Estimates, from a fitted model

Columns: ML-estimated band gap E_g [electronvolts]; ML-estimated formation energy [eV per atom]; ML-estimated dielectric constant ε_∞; ML-estimated mean atomic volume [Å³]
As1 Cu2 K1 S4 | 2.20 -0.51 6.1 22
Fe1.88Co0.12O3 | 2.10 -1.69 6.5 10.1
Pr12C6I16.32Br0.68 | 1.14 -1.34 6.3 33
Ga3 K3 Se20 Sn7 | 1.96 -0.68 6.2 29
Cu1.8Se0.94Li0.06 | 1.53 -0.23 9.9 16.7
Er1 Na1 O11 Sm2 Ti3 | 3.59 -3.47 4.83 11.9
H2ZnB4S4O4 | 4.25 -1.45 3.27 15.0
Bi1.7Cu0.3Fe4O9 | 2.03 -1.54 5.4 12.9